{"compound": "SrAgSb2", "space_group": "P4/nmm, #129", "method": "ML-r2SCAN+rVV10", "daylight through a 10 nm film [%]": 74.4}
{"compound": "Fe5IrPd2O11", "space_group": "Pmn21, #31", "method": "ML-r²SCAN", "size of the spin polarisation at Fermi level [%]": 2.6}